Estimates for ideal, clean interfaces

- ZrAl3(001) with a Fe(110) overlayer: ML-estimated r2SCAN+rVV10 separation work 3.85 J/m^2